# Surrogate-model predictions for possibly hypothetical materials

amorphous Si₀.₆₅Al₀.₂₃Mg₀.₁₂O₁.₇₆₅
functional: ML-r2SCAN
remark: a learned potential made the glass
estimated band gap including tail states: 4.60 eV

amorphous S₂₂Sb₁₈Se₅₄Te₆
functional: ML-r2SCAN+D3
remark: a learned potential made the glass
estimated band gap (tail states excluded): 1.17 eV

amorphous Sb₇₉Si₂₁
functional: ML-HSE06
remark: a learned potential made the glass
estimated band gap (tail states excluded): 1.34 eV

amorphous Ge24As36Te28Se12
functional: ML-HSE06
remark: a learned potential made the glass
estimated band gap (tail states excluded): 1.50 eV

amorphous Si₀.₉₅Ta₀.₀₅OxNy (N/(N+O) = 0.28)
functional: ML-HSE06
remark: a learned potential made the glass
estimated band gap including tail states: 3.82 eV

amorphous Ge₅₇Se₁₉Si₈Te₁₆
functional: ML-r2SCAN+D3
remark: a learned potential made the glass
estimated band gap (tail states excluded): 1.19 eV

amorphous Al44Si34Sc22 oxide
functional: ML-HSE06
remark: a learned potential made the glass
estimated band gap including tail states: 5.55 eV

amorphous Si₀.₇₂Al₀.₁₈Ta₀.₁O₁.₉₆
functional: ML-r2SCAN
remark: a learned potential made the glass
estimated band gap including tail states: 4.03 eV

amorphous Si₀.₆₂Ta₀.₂₂Y₀.₁₆O₂.₀₃
functional: ML-HSE06
remark: a learned potential made the glass
estimated band gap including tail states: 5.24 eV

amorphous Si₀.₆₇Sc₀.₃₃OxNy (N/(N+O) = 0.11)
functional: ML-HSE06
remark: a learned potential made the glass
estimated band gap including tail states: 4.75 eV

amorphous Ta₀.₅₂Si₀.₄₈OxNy (N/(N+O) = 0.28)
functional: ML-r2SCAN
remark: a learned potential made the glass
estimated band gap including tail states: 2.49 eV

amorphous La58As34Al8 oxide
functional: ML-HSE06
remark: a learned potential made the glass
estimated band gap including tail states: 5.07 eV

amorphous As₁₇Ge₂₆S₃₀Se₂₇
functional: ML-HSE06
remark: a learned potential made the glass
estimated band gap (tail states excluded): 2.34 eV

amorphous As₂₂S₂₉Si₄₉
functional: ML-r2SCAN+D3
remark: a learned potential made the glass
estimated band gap (tail states excluded): 1.80 eV

amorphous Si₀.₇₄Sc₀.₂Y₀.₀₆O₁.₈₇
functional: ML-HSE06
remark: a learned potential made the glass
estimated band gap including tail states: 5.77 eV

amorphous Ga₂₀Se₆₇Te₁₃
functional: ML-r2SCAN+D3
remark: a learned potential made the glass
estimated band gap (tail states excluded): 1.16 eV